| Compound | Symmetry | System | Functional | Remark | Result |
|---|---|---|---|---|---|
| barium magnesium iodide BaMg₂I₆ | P3̄1m, No. 162 | - | ML-DFT (r2SCAN) | - | bulk modulus 19.7 GPa |
| TlSr3RhO6 | P212121 | - | ML-DFT (r2SCAN) | - | hole mass 6.2 m_e |
| CaLa₄Y₄CuO₁₄ | P2₁, No. 4 | (100) slab | an ML model of the study of adsorption in HSE06 (starting from r2SCAN's structures) | - | adsorption energy of H2O by HSE06 -1.01 eV |
| MgₓZn₁₋ₓO (x = 0.125)–AlₓGa₁₋ₓN (x = 0.125) heterointerface, (0001) orientation, at the in-plane lattice constant of ZnO | - | - | ML-HSE06 with spin–orbit coupling | this method failed a lab check | electron barrier from the first layer into the second 0.27 eV |
| amorphous Si₀.₈₁Al₀.₁₉O₀.₅₃₆N₀.₉₁₃ | - | - | ML-r2SCAN+rVV10 | a learned potential made the glass | density 2.91 g/cm³ |
| RuAl(110) on SrSnO3(001) (orthorhombic perovskite structure) | - | - | ML-r2SCAN+rVV10 with HSE06 band edges | - | electron barrier 0.13 eV |
| a-Si₀.₆Zr₀.₄O₁.₇₁N₀.₁₉/Si₃Ge stack | - | - | ML-r2SCAN with hybrid band edges | a learned potential made the glass; this method failed a lab check | electron barrier 2.04 eV |
| amorphous Zn42Ge26Hf23Sn9 oxide | - | - | ML-DFT (r2SCAN) | a learned potential made the glass | static dielectric constant 13.5 |